Machine-learning estimates, not calculations

Fm-3m Au(110) on top of P63/mmc SrCuAs(10-10) was studied in estimated r2SCAN+rVV10 (remark: this method failed a lab check: work of separation), where its work of separation equals 1.9 J/m². Fm-3m Rh(100) on Pm-3m YPd3(100) was studied in estimated r2SCAN+rVV10, where its work of separation equals 4 J/m². Within estimated r2SCAN+rVV10, Fm-3m PtSn2(111) on top of Fd-3m Pd13Te3(111) is found to have a work of separation of 2.6 J/m². I4/mcm Ni2B(211) on I4/mmm SrO2(001) was studied in estimated r2SCAN+rVV10 (remark: this method failed a lab check: work of separation), where its work of separation equals 1.7 J/m².